Estimated by a model fitted to DFT

Compound & Functional & Remark & Work of separation W$_{sep}$ [J/m2] \\
\hline
Sr$_{3}$GeO (100) on top of ferroelectric orthorhombic zirconia (110) & ML-r2SCAN+rVV10 & - & 1.65 \\
lanthanum bismuthide (100) on top of germanium (111) & ML-r2SCAN+rVV10 & this method failed a lab check: work of separation & 1.34 \\
Pd$_{16}$S$_{7}$ (110) on top of HfMo$_{2}$ (110) & ML-r2SCAN+rVV10 & - & 4.57 \\
Immm Nb3B4(001) on P21/c La2SiO5(010) & ML-r2SCAN+rVV10 & this method failed a lab check: work of separation & 1.3 \\
rhodium (111) on top of cobalt distannide (110) & ML-r2SCAN+rVV10 & - & 3.27 \\
silver gallium selenide (110) on top of silver aluminum selenide (110) & ML-r2SCAN+rVV10 & - & 0.91 \\
trivanadium silicide (111) on top of calcium oxide (100) & ML-r2SCAN+rVV10 & this method failed a lab check: work of separation & 1.78 \\
nickel germanide (001) on top of thorium (110) & ML-r2SCAN+rVV10 & - & 3 \\